Estimates, from a fitted model

Columns: ML-estimated highest optical phonon frequency [cm⁻¹]; ML-estimated volume per atom [Å³]; ML-estimated coefficient of linear thermal expansion [10⁻⁶ K⁻¹]; ML-estimated total thermal conductivity [W/(m K)]
Gd₀.₉₆Nd₀.₀₄H₃O₃, 3391 9.02 15.4 2.8
NaCr(ReO₃)₂, 768 10.76 8.5 4.4
Ge₂Hg₆O₇, 718 17.14 17.7 1.4
Rb₃Nb₃Ge₂O₁₃, 961 14.77 8.5 1.4
Gd₀.₃Ce₀.₇, 161 33.9 8.6 6.5
SrH2O2 (P-3m1), 3948 12.00 14.1 8
In2TeO6, 772 12.03 5.6 19
FeNi₂As₇O₂₁, 909 11.89 7.8 6.0
Mn2CuS4, 368 17.54 12.4 2.6
YSeO₃, 778 14.14 12.6 3.0
MnCu₂AsS₄, 384 19.55 8.9 2.0
BiS₃Sm, 303 23.7 13.3 0.69
Cs2EuGe3Se8 (P212121), 304 31.4 19.5 0.60
Ca2O, 338 24.9 22.6 78
Ca₃NbAs₃O, 565 23.7 15.3 2.2
AgSb(MnS₃)₂, 383 20.7 13.3 0.9